Estimates for ideal, clean interfaces

Pmmn RuB2(100) on P-3m1 Mg3Sb2(0001) by ML-estimated r2SCAN+rVV10 (remark: this method failed a lab check: work of separation) -> work of separation 1.93 J/m²
Pnma IrSi(011) on P-3m1 Ti2O(01-11) by ML-estimated r2SCAN+rVV10 -> work of separation 3.57 J/m²
P6/mmm AlB2(0001) on Cmcm YGe(010) by ML-estimated r2SCAN+rVV10 -> work of separation 2.66 J/m²
TmAu(110) on a LaYO$_3$(100) substrate by ML-estimated r2SCAN+rVV10 (remark: this method failed a lab check: work of separation) -> work of separation 1.78 J/m²
P-3m1 MgBr2(0001) on Cmcm Ca3VN3(010) by ML-estimated r2SCAN+rVV10 -> work of separation 0.37 J/m²
TiRu(110) on a CoPt(100) substrate by ML-estimated r2SCAN+rVV10 -> work of separation 4.75 J/m²
TmIn$_3$(110) on a NiSi$_2$(110) substrate by ML-estimated r2SCAN+rVV10 -> work of separation 1.93 J/m²
Pt(111) deposited on Sr-ended SrVO$_3$(001) (cubic perovskite structure) by ML-estimated r2SCAN+rVV10 (remark: this method has passed no lab check, and failed one on pairs that react) -> work of separation 1.62 J/m²
SrRuO$_3$(100) on a tetragonal BaTiO$_3$(110) substrate by ML-estimated r2SCAN+rVV10 (remark: this method failed a lab check: work of separation) -> work of separation 3.24 J/m²
Cmcm FeAl6(111) on Cmcm CrB(010) by ML-estimated r2SCAN+rVV10 -> work of separation 4.18 J/m²
Zr$_5$Al$_3$C(10$\bar{1}$1) on a RbH(110) substrate by ML-estimated r2SCAN+rVV10 (remark: this method failed a lab check: work of separation) -> work of separation 1.02 J/m²
Gd$_2$BiO$_2$(101) on a Li$_2$Se(111) substrate by ML-estimated r2SCAN+rVV10 (remark: this method failed a lab check: work of separation) -> work of separation 0.6 J/m²
Pt(111) on a KMgF$_3$(110) substrate by ML-estimated r2SCAN+rVV10 (remark: this method failed a lab check: work of separation) -> work of separation 0.57 J/m²
As$_2$Te$_3$(001) on a SrF$_2$(111) substrate by ML-estimated r2SCAN+rVV10 -> work of separation 0.24 J/m²
I4/mcm Nb5Ge3(110) on P42/mnm RuO2(100) by ML-estimated r2SCAN+rVV10 -> work of separation 5.1 J/m²
Ge(110) on a Na$_3$OCl(110) substrate by ML-estimated r2SCAN+rVV10 -> work of separation 0.96 J/m²
P63/mmc PtSb(10-11) on P21/c NdPO4(010) by ML-estimated r2SCAN+rVV10 (remark: this method failed a lab check: work of separation) -> work of separation 0.48 J/m²
Nb$_3$Sn(110) on a TiSi$_2$(010) (Cmcm) substrate by ML-estimated r2SCAN+rVV10 -> work of separation 4.77 J/m²
RuAl(110) deposited on YPO$_4$(100) (zircon structure) by ML-estimated r2SCAN+rVV10 (remark: this method failed a lab check: a work of adhesion's change between two substrates) -> work of separation 0.81 J/m²
Hf$_2$S(0001) on a CrN(100) substrate by ML-estimated r2SCAN+rVV10 (remark: this method failed a lab check: work of separation) -> work of separation 3.23 J/m²
Pt(111) deposited on Ta$_2$O$_5$(110) (B-type pentoxide structure) by ML-estimated r2SCAN+rVV10 (remark: this method failed a lab check: a work of adhesion's change between two substrates) -> work of separation 1.17 J/m²
Ta$_3$Al$_2$C(110) on a KI(110) substrate by ML-estimated r2SCAN+rVV10 (remark: this method failed a lab check: work of separation) -> work of separation 0.75 J/m²
SrNbO$_3$(010) on a TiAlN$_2$(001) [rock salt (100)] substrate by ML-estimated r2SCAN+rVV10 -> work of separation 3.97 J/m²
CuZn(110) on VC(110) (rock salt structure) by ML-estimated r2SCAN+rVV10 (remark: this method has passed no lab check, and failed one on pairs that react) -> work of separation 3.38 J/m²
NbIr$_3$(100) on a Mg(10$\bar{1}$1) substrate by ML-estimated r2SCAN+rVV10 -> work of separation 3.8 J/m²
Cu$_2$CdGeTe$_4$(001) on a ZnSnAs$_2$(100) substrate by ML-estimated r2SCAN+rVV10 -> work of separation 1.24 J/m²
BaAg$_2$(011) on a CuInO$_2$(01$\bar{1}$2) substrate by ML-estimated r2SCAN+rVV10 (remark: this method failed a lab check: work of separation) -> work of separation 1.17 J/m²
Cmcm HfGe2(010) on P-6m2 ZrTe(10-10) by ML-estimated r2SCAN+rVV10 -> work of separation 1.5 J/m²
FeRh(100) on a rhombohedral GeTe(11$\bar{2}$0) substrate by ML-estimated r2SCAN+rVV10 (remark: this method failed a lab check: work of separation) -> work of separation 2.4 J/m²
RuAl(100) on a SrPd$_5$(10$\bar{1}$0) substrate by ML-estimated r2SCAN+rVV10 -> work of separation 4.17 J/m²
LaCuO$_2$(01$\bar{1}$2) on a NaI(100) substrate by ML-estimated r2SCAN+rVV10 -> work of separation 0.43 J/m²
Ga(001) on a TiB(101) substrate by ML-estimated r2SCAN+rVV10 -> work of separation 3.43 J/m²